Please note that all values here are machine-learned estimates of the indicated method's results, not actual calculations or measurements. Some random noise has been added.

System: Cu(001) on ZnO(10-10) with 7.0 atoms/nm² of S where the two meet (remark: this method failed a lab check: a work of adhesion's change between two substrates); functional: ML-r²SCAN+rVV10; interfacial work of separation: 0.69 J m-2.
For reference, the ML-DFT-r2SCAN work of separation after relaxation for the Pt3Sn(111)/Pd-terminated PdCoO2(0001) stack with 12.3 atoms/nm² of Al between the layers (remark: not checked against measurements) is 3.67 J m-2.
Note on the Cu(111)/LaScO3(100) interface with H at 5.8 atoms per nm² (remark: not checked against measurements): work of separation after relaxation with ML-DFT-r2SCAN is 1.1 J m-2.
The relaxed film-substrate work of separation obtained with ML-r²SCAN+rVV10 for the Sn(100)/MoO2(010) boundary decorated with 3/4 ML of O (remark: this method has passed no lab check, and failed one on pairs that react) is about 0.9 J m-2.
For the Zn_Ge substitutional defect at the interface of Ru on Ge(111) (remark: an idealized interface), the ML-DFT-r2SCAN segregation energy (negative when the best interface site is more stable than a site inside the semiconductor) is about -0.6 eV.
When the Bi-on-Si substitution at the junction of amorphous Ta0.9Nb0.1O2.5 and Si(001) (remark: an idealized interface; a learned potential made the glass) is treated with ML-DFT-r2SCAN, the interface segregation energy is -0.7 eV.
The ML-DFT-r2SCAN value of the interfacial work of separation (both surfaces relaxed, impurity retained by the one that binds it more strongly) for W-terminated WC(0001) coated with Sn(100), with 2.3 atoms of Cr per square nanometre at the boundary (remark: not checked against measurements) is about 2.9 J m-2.
Estimated binding energy (positive if they attract) (between neutral defects) for the tantalum–silver complex (Ta_i–Ag_i) in diamond cubic silicon (Fd-3m) (ML-DFT-HSE06): 0.66 eV.
The interfacial work of separation (both surfaces relaxed, impurity retained by the one that binds it more strongly) that ML-r²SCAN+rVV10 assigns to the Ru(0001)/YVO4(100) stack with a sheet density of 5.6e14 N atoms per cm² between the layers (remark: this method failed a lab check: a work of adhesion's change between two substrates) is 0.6 J m-2.
As for a vacancy of As next to interstitial vanadium in zinc-blende GaAs (F-43m), the binding energy (positive if they attract) (between neutral defects) with ML-DFT-HSE06 comes out at 2.37 eV.
Estimated interfacial segregation energy for substitutional Ga at the PtGa2/Si(111) interface (remark: an idealized interface) (ML-DFT-r2SCAN): -0.67 eV.
For a single Pt interstitial located at the Si(110)/Hf4CuSi4 (relaxed from COD 7213544) boundary (remark: an idealized interface), ML-DFT-r2SCAN gives the segregation energy per atom (most stable interface position minus a position inside the semiconductor) as about -3.0 eV.
ML-DFT-HSE06 total cluster binding energy for the vacancy-dopant cluster PAs3V in Si (remark: all defects neutral): about 6.7 eV.
The pairing energy (neutral defects, positive if bound) for the Zn-F pair ($\mathrm{Zn_{i}}$–$\mathrm{F_{Si}}$) in zincblende Si$_{0.5}$Ge$_{0.5}$ (an ordered alloy), according to ML-DFT-HSE06, is 3.9 eV.
